Estimated by a model fitted to DFT

According to ML-predicted HSE06, C on Ge's site next to Ga on Si's site in zinc-blende SiGe (an ordered alloy) has a stabilization energy of the pair in C_Ge(0) + Ga_Si(-1) → C_Ge–Ga_Si(-1) of 0.35 eV.
According to ML-predicted r2SCAN, the interstitial W atom in charge state 0 in monoclinic HfO2 has an activation energy for migration of 2.83 eV.